These calculated values have been blurred a little, so none is exact

Task: estimate the approximate HSE06 result for the (N_O–Y_Zr) defect complex in monoclinic O2Zr (P2_1/c, monoclinic).
Answer: pair binding energy (N_O′ + Y_Zr′ → (N_O–Y_Zr)′′, > 0 is attractive) -0.14 eV

Q: What does approximate HSE06 give for C on N's site next to a vacancy of Ga in wurtzite GaN (P63mc) (remark: C_N–v_Ga can rearrange into a lower defect)?
A: The pair binding energy (C_N′ + V_Ga′′ → (C_N–V_Ga)′′′, > 0 is attractive) is -0.01 eV.

Q: What does approximate HSE06 give for the (N_O–V_Ga) defect complex in β-Ga2O3 (C2/m, monoclinic) (remark: N_O–v_Ga(-4) may not be converged; N_O–v_Ga can rearrange into a lower defect; v_Ga can rearrange into a lower defect)?
A: The pair binding energy (N_O′ + V_Ga′′′ → (N_O–V_Ga)′′′′, > 0 is attractive) is -1.35 eV.

Q: What does approximate HSE06 give for Ge on Al's site next to Si on Al's site in alpha-Al2O3 (R-3c)?
A: The pair binding energy (Ge_Al′ + Si_Al′ → (Ge_Al–Si_Al)′′, > 0 is attractive) is 0.86 eV.

Task: estimate the approximate HSE06 result for the (Ta_Hf–Y_Zr) defect complex in HfO4Zr (Pc, monoclinic) (compositionally ordered alloy) (remark: some electrons of Ta_Hf–Y_Zr(-5) may be the host's own; Ta_Hf–Y_Zr(-5) may not be converged; some electrons of Ta_Hf(-4) may be the host's own).
Answer: pair binding energy (Ta_Hf′′′′ + Y_Zr′ → (Ta_Hf–Y_Zr)′′′′′, > 0 is attractive) -0.5 eV

Task: estimate the approximate HSE06 result for the (Ga_Si–Si_C) defect complex in 4H-CSi (remark: Ga_Si–Si_C can rearrange into a lower defect).
Answer: pair binding energy (neutral pair from neutral constituents, > 0 is attractive) 1.12 eV

Q: What does approximate HSE06 give for the (C_O–Sr_Hf) defect complex in baddeleyite-type HfO2?
A: The pair binding energy (C_O× + Sr_Hf′′ → (C_O–Sr_Hf)′′, > 0 is attractive) is 0.43 eV.